Predictions of a model fitted to DFT (not calculations):

ML-r²SCAN run on GaMgLi2 (F-43m) finished: predicted E_g^SOC = 0.00 eV
ML-r2SCAN+U+rVV10 run on MgMoO4 (magnesium molybdate) (Cmcm) finished: ferromagnetic stabilization energy relative to the lowest competing magnetic order = -2 meV per magnetic atom
ML-r²SCAN run on PdGaSi (Pca21) finished: reflectivity (650 nm) = 54.7 %
ML-r²SCAN run on Zn2Cu4HfTi (P4/mmm) finished: total DOS at the Fermi energy = 0.371 per eV per atom
ML-r²SCAN run on Mo3Nb2Hf (P4/mmm) finished: reflectivity (450 nm) = 52.9 %
ML-r2SCAN+rVV10 shifted to the HSE06 gap run on PuY2Tl3Te6 (C2/m) finished: predicted absorption threshold measured from the band-gap energy = 0.679 eV
ML-r2SCAN+U run on Zn2NiWO6 (C2/c) finished: ferromagnetic stabilization energy relative to the lowest competing magnetic order = -3 meV per magnetic atom
ML-r²SCAN run on IrZnAl3Sc6Sr2 (Fmmm) finished: ε″ (interband, 3 eV) = 10.5
ML-r²SCAN run on AlGa2Ru2Ba (Cmcm) finished: largest intraband plasma frequency = 3.62 eV
ML-r²SCAN run on BeHgSe2 (P-4m2) finished: universal elastic anisotropy index = 0.75
ML-r2SCAN+rVV10 run on GaCl3 (gallium chloride) (C2/m), at 300 kelvin finished: lattice thermal conductivity at a crystallite size of 100 nm = 0.95 W m-1 K-1
ML-r²SCAN run on KEu2 (Pnma) finished: mean ε2 over 800–2500 nm (interband only, no Drude term) = 23.7
ML-HSE06 run on IrPaPb2O6 (R-3) finished: refractive index (RI) = 2.55
ML-r²SCAN run on Pt3Co2V6Nb (P2_1/c) finished: Poisson coefficient = 0.290
ML-r²SCAN run on ZrAl2Ir8 (C2/m) finished: C12 = 206 GPa
ML-r²SCAN run on Ir2Ni2V (Pnnm) finished: predicted E_g^SOC = 0.00 eV